Machine-learning estimates for real and hypothetical materials (not first-principles results):

Task: estimate the ML-r2SCAN+rVV10 result for the interchange of one S atom and one P atom in Rb2P2S6 [Immm, #71] (charge: 0).
Answer: energy to exchange two nearby atoms 3.14 eV

Q: What does ML-r2SCAN meta-GGA give for intermetallic Ag3Au2Ga [Pmm2, #25]?
A: The predicted band gap is 0.00 eV.

Task: estimate the ML-r2SCAN meta-GGA result for Na2CaGeO4 [I-42m, #121] (remark: without LO-TO splitting).
Answer: top optical phonon 715 cm-1

Q: What does ML-r2SCAN+rVV10 give for tantalum oxide (Ta2O3) [Pm-3n, #223]?
A: The predicted band gap is 0.00 eV.

Task: estimate the ML-r2SCAN+rVV10 result for a-Hf0.37Sn0.35Y0.28O1.423N0.291 (remark: a learned potential made the glass).
Answer: formation energy -2.78 eV/atom

Q: What does ML-r2SCAN meta-GGA give for Ce2Zn3Ge6 [Cmcm]?
A: The plasma frequency is 2.07 eV.

Q: What does ML-r2SCAN with HSE06 band edges give for an Al-on-Hf substitution in Cu2HfTe2Se [C2/m, #12] (in the growth that favours it most) (remark: further charges may be stable)?
A: The formation energy with Fermi level in mid gap is 0.67 eV.

Task: estimate the ML-r2SCAN with HSE06 band edges result for a Nd-on-Y substitution in Sr2YSbO6 [P2_1/c, #14] (in the growth that favours it most) (remark: further charges may be stable).
Answer: formation energy with Fermi level in mid gap 0.18 eV